Estimates, from a fitted model

For each compound: ML-estimated Poisson's ratio; ML-estimated mean atomic volume [Å³/atom]; ML-estimated room-temperature thermal conductivity [W/(m K)]; ML-estimated incompressibility [GPa]
Cu5Sn: 0.33 13.3 73 120
Ti3Lu0.011Al1.089C1.8: 0.18 13.0 32 159
samarium orthoantimonate: 0.30 13.2 5.2 157
FeGa2.6Al0.4 [P42/mnm]: 0.23 15.8 3.6 99
Ti3Si0.7Ge0.3C2: 0.20 12.1 34 176
SiBe2H2O5: 0.23 8.9 6.9 70
CdGeAs1.2Sb0.8: 0.31 27 2.6 64